Estimates, from a fitted model

Columns: ML-estimated C11 [GPa]; ML-estimated hardness [gigapascals]; ML-estimated Debye temperature [K]; ML-estimated shear modulus G [GPa]; ML-estimated bulk modulus [GPa]
Pb0.85Sn0.15Pt1.968: 207 3.4 189 42 156
BaF1.95H0.05: 88 1.3 278 25 56
B12Ce2Cu: 415 27 728 140 186
Cl6NaRb2Sm: 38.9 0.66 193 10 19.4
Na0.25Li0.75I: 29.1 0.29 184 11 18.3
ReGe2: 325 8 423 110 185
Co3La7 [No. 186]: 47.3 1.8 157 12 32.2
Sc0.05TiFe0.95Se3O6.76 [No. 139]: 101 4.3 341 32 51
Br6FeH12O6Pt: 31.6 1.3 206 9 17.5
LiBrO3: 67 2.6 322 19 30.4
NbNiTe: 163 4.3 245 43 100
V0.7Te0.3: 157 4.4 308 47 89
V0.33Ti0.67: 143 3.0 282 30 114